Properties predicted by machine learning for known or invented materials.

ML-r2SCAN meta-GGA predicts that Cd24Zn7MnO32 (Cm) has a shear modulus of 20.2 GPa.
ML-r2SCAN and r2SCAN+rVV10 predicts that trigonal S$_2$Se$_4$Tc$_2$W (P3m1) has an electronic permittivity of 12.3.
ML-r2SCAN meta-GGA predicts that the (021) facet of orthorhombic FeGe$_2$MnSc$_2$ (Ibam) has a work function of 3.66 eV.
ML-r2SCAN+rVV10 gives Ba5In8Ni7Rh7 (Pnma) a bulk modulus of 82 GPa.
ML-HSE06 hybrid DFT predicts that the O self-interstitial in trigonal BaGe$_4$O$_9$ (barium tetragermanate) (P321) (remark: further charges may be stable) has a transition level above valence band (+1/0) of 1.81 eV.
ML-r2SCAN on a learned potential's paths gives Co vacancy hopping in orthorhombic BCoNi (Fmmm) (path: the easiest) a migration barrier of 1.85 eV.
ML-r2SCAN+rVV10 with HSE06 band edges gives a Ni(111)/scheelite-type CaWO$_4$(112) stack an electron barrier of 1.42 eV.
ML-r2SCAN meta-GGA predicts that monoclinic Al$_3$CaLaO$_7$ (P2$_1$) has an estimated band gap of 5.00 eV.
ML-r2SCAN meta-GGA gives amorphous SiO2/HfO2 with an oxide layer of 75% Y and 25% Al (remark: a learned potential made the glass; this method failed a lab check; the HfO2 is largely crystalline) a threshold shift of -0.288 V.
ML-r2SCAN meta-GGA gives La2Mg3Sn2 (C2/m) an estimated band gap of 0.00 eV.
ML-r2SCAN+D3 predicts that Ga$_{10}$As$_{21}$Se$_{69}$ glass (at.%) (remark: a learned potential made the glass) has a formation energy of -0.12 eV/atom.
ML-r2SCAN meta-GGA predicts that orthorhombic Li$_6$S$_2$Se (Amm2) has a mean electron mass of 0.47 electron masses.
ML-HSE06 hybrid DFT predicts that the (100) surface of Rb2(OH)I (P4mm) (from the bulk band edges) has an ionization potential of 5.33 eV.
ML-HSE06 hybrid DFT predicts that cubic Cl$_6$HoLiRb$_2$ (Fm$\bar{3}$m) has an electronic permittivity of 2.72.
ML-r2SCAN meta-GGA gives Ga/N-terminated diamond(001) an interface energy of 2.96 J/m².
ML-r2SCAN meta-GGA gives the (100) facet of orthorhombic Cu$_3$Y$_2$ (Cmce) a surface energy of 1.25 J/m².
ML-r2SCAN+rVV10 with HSE06 band edges predicts that monolayer GaTe on Cd(0001) (remark: this method failed a lab check) has an electron barrier of 0.36 eV.
ML-r2SCAN+rVV10 with HSE06 band edges predicts that the SrTe(100)/CuNbO$_3$(110) interface has a valence offset (film less substrate) of 1.33 eV.
an ML model of a dielectric-dependent hybrid with spin–orbit coupling gives the β-Al$_{0.25}$In$_{0.25}$Ga$_{1.5}$O$_3$/β-AlGaO$_3$ interface, coherently strained to (010)-oriented β-Al$_{0.25}$Ga$_{1.75}$O$_3$ (remark: this method failed a lab check) a hole barrier from the first layer into the second of 0.03 eV.
ML-r2SCAN+rVV10 gives C14H9Cl2P3O3S (P-1) a mean electron mass of 6.8 electron masses.
ML-r2SCAN+rVV10 with HSE06 band edges gives Tm at the Te position in tetragonal Cu$_2$MgSnTe$_4$ (I$\bar{4}$2m) (remark: further charges may be stable; 4f levels left out) a transition level above valence band (0/-1) of 0.57 eV.
ML-r2SCAN meta-GGA gives the (10-12) surface of Ba5Ta4O15 (P-3c1) (from the bulk band edges) an ionization potential of 5.39 eV.
ML-r2SCAN meta-GGA gives tetragonal BaP$_2$PtRh (I$\bar{4}$m2) an estimated band gap of 0.00 eV.
ML-r2SCAN meta-GGA predicts that Hf$_{0.4}$Sc$_{0.4}$Ba$_{0.2}$O$_{0.64}$N$_{0.64}$ glass (remark: a learned potential made the glass) has a static dielectric constant of 20.5.